# Machine-learning estimates for materials that may not exist

LaCuOSe (P4/nmm), Sb on O's site; ML-DD-RSH-CAM (remark: further charges may be stable); transition level above valence band (0/-1): 1.33 eV
GaPO$_{4}$ (P3$_{1}$21), Ag at the Ga position (Ag$_{Ga}$); ML-HSE06 (remark: further charges may be stable); transition level above valence band (0/-1): 2.30 eV
Cs$_{4}$Mg$_{3}$H$_{10}$ (Cmce), vacant H site (Va$_{H}$); ML-r²SCAN with HSE06 band edges (remark: further charges may be stable); transition level above valence band (0/-1): 3.92 eV
Cs$_{2}$CdCl$_{4}$ (I4/mmm), Cl interstitial (Cl$_{i}$); ML-r²SCAN+rVV10 with HSE06 band edges (remark: further charges may be stable); transition level above valence band (0/-1): 1.53 eV
ScAl$_{3}$P$_{4}$ (Cm), vacant P site (Va$_{P}$); ML-DD-RSH-CAM (remark: further charges may be stable); transition level above valence band (0/-1): 2.13 eV
AlN (F$\bar{4}$3m), Si at the N position (Si$_{N}$); ML-HSE06 (remark: further charges may be stable); transition level above valence band (0/-1): 3.15 eV
MgTe2 (Pa-3), Se on Te's site; ML-HSE06 (remark: further charges may be stable); transition level above valence band (0/-1): 1.64 eV
AgGaSnS4 (I-4), P on S's site; ML-r²SCAN with HSE06 band edges (remark: further charges may be stable); transition level above valence band (0/-1): 1.39 eV
CaAlHfO4F (C2/c), Zn on Al's site; ML-HSE06 (remark: further charges may be stable); transition level above valence band (0/-1): 0.92 eV
InSb (F-43m), Be on In's site; ML-HSE06 (remark: further charges may be stable); transition level above valence band (0/-1): 0.03 eV
Ge$_{2}$P$_{2}$S$_{6}$ (Pc), vacant S site (Va$_{S}$); ML-r²SCAN+rVV10 with HSE06 band edges (remark: further charges may be stable); transition level above valence band (0/-1): 2.37 eV
Ba$_{3}$Ca$_{3}$Sb$_{2}$N$_{2}$ (P6$_{3}$/mmc), Sn at the Sb position (Sn$_{Sb}$); ML-r²SCAN+rVV10 with HSE06 band edges (remark: further charges may be stable); transition level above valence band (0/-1): 0.37 eV
Ba$_{4}$Bi$_{2}$O (I4mm), N at the O position (N$_{O}$); ML-HSE06 (remark: further charges may be stable); transition level above valence band (0/-1): 0.05 eV
BaAg$_{2}$SnSe$_{4}$ (I222), Cu at the Sn position (Cu$_{Sn}$); ML-HSE06 (remark: further charges may be stable); transition level above valence band (0/-1): 0.00 eV
CaHfO$_{3}$ (I4/mcm), Hf interstitial (Hf$_{i}$); ML-HSE06 (remark: further charges may be stable); transition level above valence band (0/-1): 5.33 eV
SrAu$_{2}$O$_{4}$ (I4$_{1}$/a), N at the O position (N$_{O}$); ML-r²SCAN with HSE06 band edges (remark: further charges may be stable); transition level above valence band (0/-1): 2.60 eV
Cu$_{2}$CdSnTe$_{3}$S (Cm), vacant Cd site (Va$_{Cd}$); ML-r²SCAN+rVV10 with HSE06 band edges (remark: further charges may be stable); transition level above valence band (0/-1): 0.03 eV
In$_{5}$P$_{3}$S$_{3}$ (Cm), vacant P site (Va$_{P}$); ML-HSE06 (remark: further charges may be stable); transition level above valence band (0/-1): 1.22 eV
BaAgP$_{3}$O$_{9}$ (P2$_{1}$2$_{1}$2$_{1}$), Cl at the O position (Cl$_{O}$); ML-HSE06 (remark: further charges may be stable); transition level above valence band (0/-1): 2.72 eV
HgAu$_{3}$C$_{5}$S$_{5}$N$_{5}$ (P6$_{3}$mc), N on the S site (N$_{S}$); ML-r²SCAN with HSE06 band edges (remark: further charges may be stable); transition level above valence band (0/-1): 1.11 eV
Al$_{2}$S$_{3}$ (Cc), Al interstitial (Al$_{i}$); ML-DD-RSH-CAM (remark: further charges may be stable); transition level above valence band (0/-1): 3.65 eV
GaSb (F$\bar{4}$3m), Ga on the Sb site (Ga$_{Sb}$); ML-r²SCAN+rVV10 with HSE06 band edges (remark: further charges may be stable); transition level above valence band (0/-1): 0.08 eV
Zn$_{5}$Se$_{4}$S (I$\bar{4}$), N at the S position (N$_{S}$); ML-HSE06 (remark: further charges may be stable); transition level above valence band (0/-1): 0.08 eV
BiInSeS2 (P21/m), Bi on S's site; ML-r²SCAN with HSE06 band edges (remark: further charges may be stable); transition level above valence band (0/-1): 0.98 eV
Bi$_{2}$ZnZrO$_{6}$ (R3), C at the O position (C$_{O}$); ML-DD-RSH-CAM (remark: further charges may be stable); transition level above valence band (0/-1): 2.87 eV
CuTi2F10 (C2/c), F vacancy; ML-HSE06 (remark: further charges may be stable); transition level above valence band (0/-1): 4.79 eV
LiGaB$_{2}$Se$_{6}$ (P$\bar{3}$1c), P at the Se position (P$_{Se}$); ML-r²SCAN+rVV10 with HSE06 band edges (remark: further charges may be stable); transition level above valence band (0/-1): 0.83 eV
SnGe7S8 (R3m), N on S's site; ML-r²SCAN+rVV10 with HSE06 band edges (remark: further charges may be stable); transition level above valence band (0/-1): 0.14 eV
Cu$_{6}$NbVTe$_{8}$ (P$\bar{4}$2m), H at an interstitial site (H$_{i}$); ML-r²SCAN+rVV10 with HSE06 band edges (remark: further charges may be stable); transition level above valence band (0/-1): 0.78 eV
Cs$_{36}$TlBr$_{39}$ (Pmm2), vacant Cs site (Va$_{Cs}$); ML-r²SCAN+rVV10 with HSE06 band edges (remark: further charges may be stable); transition level above valence band (0/-1): 1.26 eV
ErScS$_{3}$ (P1), Te at the S position (Te$_{S}$); ML-HSE06 (remark: further charges may be stable; 4f levels left out); transition level above valence band (0/-1): 2.71 eV
Bi$_{2}$HgSe$_{4}$ (C2/m), C at the Se position (C$_{Se}$); ML-HSE06 (remark: further charges may be stable); transition level above valence band (0/-1): 0.55 eV